- Li6MnO4 (space group P622): ML-r²SCAN+U (remark: without LO-TO splitting) ω_max(Γ) 670 cm⁻¹
- CsLi2As (space group I41/amd), (112) surface: ML-r²SCAN+rVV10 valence band maximum below the vacuum level 2.54 eV
- a-Ge0.9La0.1O1.95 on top of monolayer WSe2: ML-r²SCAN with hybrid band edges (remark: a learned potential made the glass; this method failed a lab check) conduction-band edge of Ge0.9La0.1O1.95 above that of WSe2 -0.03 eV
- Cd0.3125Zn0.6875Se/Mg0.25Zn0.75Se heterostructure grown on GaP(110): ML-HSE06 + SOC (remark: this method failed a lab check) valence-band edge of Zn0.6875Cd0.3125Se above that of Zn0.75Mg0.25Se 0.30 eV
- α2-AlTi3, (10-10) slab: ML-r2SCAN meta-GGA work function Φ 4.03 eV
- Ti3InN (100) (Pm-3m)/Ba4As2O (001) (I4/mmm): ML-r²SCAN+rVV10 with HSE06 band edges (remark: this method failed a lab check) Ec − EF at the interface -0.07 eV
- C6H10Ba2O12Se2 (space group P21/m): ML-r²SCAN+rVV10 hole effective mass 6.3 mₑ
- Y3Si5 on a 3C-SiC (001) substrate: ML-r²SCAN with HSE06 band edges (remark: this method failed a lab check) Ec − EF at the interface 0.22 eV